Surrogate-model predictions

F-43m LiZnN(110) on Pnma SrIn2O4(101) was studied in ML-r2SCAN+rVV10, where its ideal work of separation equals 1.5 J m-2.
Within ML-r2SCAN+rVV10, Fm-3m MnS(100) on Fm-3m Ar(110) is found to have an ideal work of separation of 0.2 J m-2.
Within ML-r2SCAN+rVV10, P63mc MoN(10-10) on Pnnm PtGe2(110) is found to have an ideal work of separation of 1.9 J m-2.
a palladium(100)/copper diselenide (010) junction was studied in ML-r2SCAN+rVV10, where its ideal work of separation equals 2.2 J m-2.
Fd-3m ZrW2(111) on Fm-3m HoS(100) was studied in ML-r2SCAN+rVV10, where its ideal work of separation equals 2.5 J m-2.
Within ML-r2SCAN+rVV10, Pm-3m LuPd(100) on P63mc GaN(11-20) (remark: this method failed a lab check: work of separation) is found to have an ideal work of separation of 2.8 J m-2.
Within ML-r2SCAN+rVV10, rock salt-structured tantalum nitride (001) with a calcium(111) overlayer (remark: this method has passed no lab check, and failed one on pairs that react) is found to have an ideal work of separation of 1.5 J m-2.
a Ti6O(10-10)/ErMg(100) junction was studied in ML-r2SCAN+rVV10, where its ideal work of separation equals 2.8 J m-2.
a Ge4As2Te7(0001)/bismuth oxyfluoride (001) junction was studied in ML-r2SCAN+rVV10, where its ideal work of separation equals 0.3 J m-2.
Within ML-r2SCAN+rVV10, a CuMnAs(100)/iridium(111) junction is found to have an ideal work of separation of 3.9 J m-2.
an aluminum nitride (10-10)/SrCaSi(101) junction was studied in ML-r2SCAN+rVV10, where its ideal work of separation equals 2 J m-2.
strontium hafnate (001) with a CuPd(110) overlayer was studied in ML-r2SCAN+rVV10 (remark: this method failed a lab check: a work of adhesion's change between two substrates), where its ideal work of separation equals 1.3 J m-2.
Within ML-r2SCAN+rVV10, a HfRu(111)/Ti2GaN(0001) junction is found to have an ideal work of separation of 4.9 J m-2.
Cmcm NiB(111) on Cmcm YSi(010) was studied in ML-r2SCAN+rVV10, where its ideal work of separation equals 2.8 J m-2.
a magnesium cyanamide (01-12)/Y6WO12(01-12) junction was studied in ML-r2SCAN+rVV10, where its ideal work of separation equals 1.1 J m-2.
Within ML-r2SCAN+rVV10, a MgAg(110)/magnesium antimonide (10-11) junction (remark: this method failed a lab check: work of separation) is found to have an ideal work of separation of 0.9 J m-2.
Within ML-r2SCAN+rVV10, a FeNi3(100)/tantalum nitride (10-11) (P-62m) junction is found to have an ideal work of separation of 3.8 J m-2.
Within ML-r2SCAN+rVV10, a niobium gallium carbide (0001)/copper diselenide (001) junction is found to have an ideal work of separation of 4 J m-2.
P63/mmc Zn(0001) on Pm-3m HoHg(111) was studied in ML-r2SCAN+rVV10, where its ideal work of separation equals 2.1 J m-2.
a Mo3B2(100)/SnF3(100) junction was studied in ML-r2SCAN+rVV10 (remark: this method failed a lab check: work of separation), where its ideal work of separation equals 2.6 J m-2.
Within ML-r2SCAN+rVV10, a SiC2N4(100)/barium nickelate (11-20) junction is found to have an ideal work of separation of 0.7 J m-2.
Ia-3 AgSbF6(110) on F-43m HoAuSn(110) was studied in ML-r2SCAN+rVV10, where its ideal work of separation equals 2.9 J m-2.
a Bi2OS2(001)/barium stannate (110) junction was studied in ML-r2SCAN+rVV10, where its ideal work of separation equals 0.8 J m-2.
Within ML-r2SCAN+rVV10, magnesium silicon nitride (100) with a nickel monoaluminide (110) overlayer (remark: this method failed its lab check) is found to have an ideal work of separation of 1.8 J m-2.